GeNi<sub>6</sub>O<sub>8</sub> [Cmmm] by ML-r²SCAN+U => estimated band gap 3.11 eV